ML estimates for materials that may not exist:

We ran ML-r2SCAN+rVV10 on a Pt3Ge(101)/LiAlGe(110) junction (remark: this method failed a lab check) and found that its W_sep is 2.72 J/m².